# Predictions of a model fitted to DFT (not first-principles results)

With ML-HSE06 + SOC, we obtain for the junction between Hg₀.₀₆₂₅Mg₀.₉₃₇₅Te and In₀.₁₂₅Al₀.₆₂₅Ga₀.₂₅Sb on InSb(110) (remark: this method failed a lab check) a conduction band discontinuity ΔE_c (positive if higher in In₀.₁₂₅Al₀.₆₂₅Ga₀.₂₅Sb) of -0.63 eV.

With ML-HSE06 + SOC, we obtain for the junction between GaAs₀.₉₃₇₅P₀.₀₆₂₅ and Si₀.₂₁₈₇₅Ge₀.₆₅₆₂₅Sn₀.₁₂₅ on AlAs₀.₃₁₂₅P₀.₆₈₇₅(001) (remark: this method failed a lab check) a conduction band discontinuity ΔE_c (positive if higher in Si₀.₂₁₈₇₅Ge₀.₆₅₆₂₅Sn₀.₁₂₅) of -0.30 eV.

Calculations on the junction between Al₀.₅₆₂₅Ga₀.₄₃₇₅Sb and indium arsenide on In₀.₃₇₅Ga₀.₆₂₅Sb(001) with ML-HSE06 + SOC (remark: this method failed a lab check) yield a conduction band discontinuity ΔE_c (positive if higher in InAs) of -1.28 eV.

With ML-HSE06 + SOC, we obtain for the junction between In₀.₅₆₂₅Ga₀.₄₃₇₅As and In₀.₆₈₇₅Al₀.₃₁₂₅As₀.₇₅Sb₀.₂₅ on AlSb(001) (remark: this method failed a lab check) a conduction band discontinuity ΔE_c (positive if higher in In₀.₆₈₇₅Al₀.₃₁₂₅As₀.₇₅Sb₀.₂₅) of 0.40 eV.

With ML-HSE06 + SOC, we obtain for the junction between Zn₀.₄₃₇₅Mg₀.₅₆₂₅S and In₀.₆₈₇₅Al₀.₃₁₂₅P on GaAs(001) (remark: this method failed a lab check) a conduction band discontinuity ΔE_c (positive if higher in In₀.₆₈₇₅Al₀.₃₁₂₅P) of -0.12 eV.

With ML-HSE06 + SOC, we obtain for the junction between Al₀.₃₇₅Ga₀.₆₂₅As and In₀.₆₂₅Al₀.₃₇₅As₀.₈₇₅P₀.₁₂₅ on InP(110) (remark: this method failed a lab check) a conduction band discontinuity ΔE_c (positive if higher in In₀.₆₂₅Al₀.₃₇₅As₀.₈₇₅P₀.₁₂₅) of 0.04 eV.

Calculations on the junction between In₀.₄₃₇₅Ga₀.₅₆₂₅As and Zn₀.₈₇₅Mg₀.₁₂₅Se on In₀.₀₄₅Ga₀.₉₅₅As(001) with ML-HSE06 + SOC (remark: this method failed a lab check) yield a conduction band discontinuity ΔE_c (positive if higher in Zn₀.₈₇₅Mg₀.₁₂₅Se) of 0.49 eV.

Calculations on the junction between zinc oxide and Al₀.₂₅Ga₀.₇₅N on AlN(0001) with ML-HSE06 + SOC (remark: this method failed a lab check) yield a conduction band discontinuity ΔE_c (positive if higher in Al₀.₂₅Ga₀.₇₅N) of 0.74 eV.

With ML-HSE06 + SOC, we obtain for the junction between Zn₀.₆₈₇₅Mg₀.₃₁₂₅S₀.₆₂₅Te₀.₃₇₅ and In₀.₅₆₂₅Al₀.₄₃₇₅P on InP(001) (remark: this method failed a lab check) a conduction band discontinuity ΔE_c (positive if higher in In₀.₅₆₂₅Al₀.₄₃₇₅P) of -0.09 eV.

With ML-HSE06 + SOC, we obtain for the junction between Al₀.₈₁₂₅Ga₀.₁₈₇₅As₀.₆₂₅Sb₀.₃₇₅ and In₀.₅₆₂₅Ga₀.₄₃₇₅As on Al₀.₉₃₇₅Ga₀.₀₆₂₅Sb(001) (remark: this method failed a lab check) a conduction band discontinuity ΔE_c (positive if higher in In₀.₅₆₂₅Ga₀.₄₃₇₅As) of -0.92 eV.

Calculations on the junction between Si₀.₀₆₂₅Ge₀.₉₃₇₅ and Si₀.₆₈₇₅Ge₀.₁₈₇₅Sn₀.₁₂₅ on Si₀.₅₆₂₅Ge₀.₄₃₇₅(110) with ML-HSE06 + SOC (remark: this method failed a lab check) yield a conduction band discontinuity ΔE_c (positive if higher in Si₀.₆₈₇₅Ge₀.₁₈₇₅Sn₀.₁₂₅) of -0.31 eV.

With ML-HSE06 + SOC, we obtain for the junction between aluminum antimonide and In₀.₃₇₅Al₀.₆₂₅As₀.₈₁₂₅Sb₀.₁₈₇₅ on CdSe(001) (remark: this method failed a lab check) a conduction band discontinuity ΔE_c (positive if higher in In₀.₃₇₅Al₀.₆₂₅As₀.₈₁₂₅Sb₀.₁₈₇₅) of -0.58 eV.

Calculations on the junction between In₀.₆₂₅Al₀.₃₇₅As and In₀.₁₈₇₅Al₀.₈₁₂₅As₀.₃₁₂₅Sb₀.₆₈₇₅ on In₀.₉₃₇₅Ga₀.₀₆₂₅P(001) with ML-HSE06 + SOC (remark: this method failed a lab check) yield a conduction band discontinuity ΔE_c (positive if higher in In₀.₁₈₇₅Al₀.₈₁₂₅As₀.₃₁₂₅Sb₀.₆₈₇₅) of 0.53 eV.

Calculations on Si0.875Ge0.125/Si0.21875Ge0.78125 on Ge(110) with ML-HSE06 + SOC (remark: this method failed a lab check) yield a conduction band discontinuity ΔE_c (positive if higher in Si₀.₂₁₈₇₅Ge₀.₇₈₁₂₅) of 0.39 eV.

Calculations on the junction between In₀.₅₆₂₅Ga₀.₄₃₇₅As and In₀.₁₈₇₅Al₀.₇₅Ga₀.₀₆₂₅As₀.₈₇₅Sb₀.₁₂₅ on In₀.₆₂₅Al₀.₃₇₅As(001) with ML-HSE06 + SOC (remark: this method failed a lab check) yield a conduction band discontinuity ΔE_c (positive if higher in In₀.₁₈₇₅Al₀.₇₅Ga₀.₀₆₂₅As₀.₈₇₅Sb₀.₁₂₅) of 0.86 eV.

Calculations on In0.75Al0.0625Ga0.1875P/In0.875Ga0.125As0.3125P0.6875 on In0.5625Al0.4375As(001) with ML-HSE06 + SOC (remark: this method failed a lab check) yield a conduction band discontinuity ΔE_c (positive if higher in In₀.₈₇₅Ga₀.₁₂₅As₀.₃₁₂₅P₀.₆₈₇₅) of -0.25 eV.

Calculations on the junction between aluminum antimonide and GaAs₀.₂₅Sb₀.₇₅ on GaSb(001) with ML-HSE06 + SOC (remark: this method failed a lab check) yield a conduction band discontinuity ΔE_c (positive if higher in GaAs₀.₂₅Sb₀.₇₅) of -0.73 eV.

With ML-HSE06 + SOC, we obtain for the junction between Al₀.₄₃₇₅Ga₀.₅₆₂₅As₀.₄₃₇₅P₀.₅₆₂₅ and In₀.₄₃₇₅Ga₀.₅₆₂₅As₀.₄₃₇₅P₀.₅₆₂₅ on GaAs(001) (remark: this method failed a lab check) a conduction band discontinuity ΔE_c (positive if higher in In₀.₄₃₇₅Ga₀.₅₆₂₅As₀.₄₃₇₅P₀.₅₆₂₅) of -0.17 eV.

With ML-HSE06 + SOC, we obtain for the junction between In₀.₃₇₅Al₀.₆₂₅P₀.₉₃₇₅Sb₀.₀₆₂₅ and Al₀.₉₃₇₅Ga₀.₀₆₂₅As₀.₉₃₇₅Sb₀.₀₆₂₅ on AlAs(110) (remark: this method failed a lab check) a conduction band discontinuity ΔE_c (positive if higher in Al₀.₉₃₇₅Ga₀.₀₆₂₅As₀.₉₃₇₅Sb₀.₀₆₂₅) of 0.05 eV.

With ML-HSE06 + SOC, we obtain for the junction between Si₀.₆₈₇₅Ge₀.₂₁₈₇₅Sn₀.₀₉₃₇₅ and Si₀.₃₇₅Ge₀.₆₂₅ on CdS₀.₄₃₇₅Se₀.₅₆₂₅(110) (remark: this method failed a lab check) a conduction band discontinuity ΔE_c (positive if higher in Si₀.₃₇₅Ge₀.₆₂₅) of 0.01 eV.

Calculations on Al0.5625Ga0.4375As0.1875P0.8125/Si0.125Ge0.875 on GaAs(001) with ML-HSE06 + SOC (remark: this method failed a lab check) yield a conduction band discontinuity ΔE_c (positive if higher in Si₀.₁₂₅Ge₀.₈₇₅) of 0.16 eV.

Calculations on the junction between Hg₀.₃₇₅Mg₀.₆₂₅Se₀.₀₆₂₅Te₀.₉₃₇₅ and Hg₀.₁₂₅Zn₀.₃₇₅Cd₀.₅Te on CdTe(001) with ML-HSE06 + SOC (remark: this method failed a lab check) yield a conduction band discontinuity ΔE_c (positive if higher in Hg₀.₁₂₅Zn₀.₃₇₅Cd₀.₅Te) of 0.00 eV.

Calculations on the junction between AlAs₀.₀₆₂₅P₀.₆₈₇₅Sb₀.₂₅ and AlAs₀.₁₂₅P₀.₈₇₅ on In₀.₄₃₇₅Ga₀.₅₆₂₅As(001) with ML-HSE06 + SOC (remark: this method failed a lab check) yield a conduction band discontinuity ΔE_c (positive if higher in AlAs₀.₁₂₅P₀.₈₇₅) of -0.15 eV.

Calculations on the junction between gallium antimonide and In₀.₅₆₂₅Al₀.₄₃₇₅As on Al₀.₁₈₇₅Ga₀.₈₁₂₅Sb(110) with ML-HSE06 + SOC (remark: this method failed a lab check) yield a conduction band discontinuity ΔE_c (positive if higher in In₀.₅₆₂₅Al₀.₄₃₇₅As) of -0.59 eV.

With ML-HSE06 + SOC, we obtain for the junction between In₀.₁₈₇₅Ga₀.₈₁₂₅Sb and In₀.₅₆₂₅Al₀.₄₃₇₅P on GaAs(001) (remark: this method failed a lab check) a conduction band discontinuity ΔE_c (positive if higher in In₀.₅₆₂₅Al₀.₄₃₇₅P) of 0.18 eV.

Calculations on Si0.875Ge0.125/GaAs0.6875P0.3125 on In0.375Al0.625As(001) with ML-HSE06 + SOC (remark: this method failed a lab check) yield a conduction band discontinuity ΔE_c (positive if higher in GaAs₀.₆₈₇₅P₀.₃₁₂₅) of 0.62 eV.

With ML-HSE06 + SOC, we obtain for the junction between InAs₀.₅₆₂₅P₀.₄₃₇₅ and In₀.₆₂₅Al₀.₃₇₅As on In₀.₁₂₅Al₀.₈₇₅Sb(001) (remark: this method failed a lab check) a conduction band discontinuity ΔE_c (positive if higher in In₀.₆₂₅Al₀.₃₇₅As) of 0.26 eV.

With ML-HSE06 + SOC, we obtain for InAs/In0.125Al0.875As0.5Sb0.5 on GaSb(110) (remark: this method failed a lab check) a conduction band discontinuity ΔE_c (positive if higher in In₀.₁₂₅Al₀.₈₇₅As₀.₅Sb₀.₅) of 1.23 eV.

Calculations on In0.25Al0.75N/Al0.375Ga0.625N on AlN(10−10) with ML-HSE06 + SOC (remark: this method failed a lab check) yield a conduction band discontinuity ΔE_c (positive if higher in Al₀.₃₇₅Ga₀.₆₂₅N) of 0.46 eV.

With ML-HSE06 + SOC, we obtain for the junction between aluminum antimonide and In₀.₇₅Ga₀.₂₅As₀.₅₆₂₅Sb₀.₄₃₇₅ on Al₀.₁₈₇₅Ga₀.₈₁₂₅Sb(001) (remark: this method failed a lab check) a conduction band discontinuity ΔE_c (positive if higher in In₀.₇₅Ga₀.₂₅As₀.₅₆₂₅Sb₀.₄₃₇₅) of -1.16 eV.

With ML-HSE06 + SOC, we obtain for AlAs0.9375P0.0625/Si0.125Ge0.875 on Si0.6875Ge0.3125(001) (remark: this method failed a lab check) a conduction band discontinuity ΔE_c (positive if higher in Si₀.₁₂₅Ge₀.₈₇₅) of 0.22 eV.

With ML-HSE06 + SOC, we obtain for the junction between GaAs₀.₉₃₇₅Sb₀.₀₆₂₅ and GaP₀.₃₇₅Sb₀.₆₂₅ on GaAs(001) (remark: this method failed a lab check) a conduction band discontinuity ΔE_c (positive if higher in GaP₀.₃₇₅Sb₀.₆₂₅) of 0.31 eV.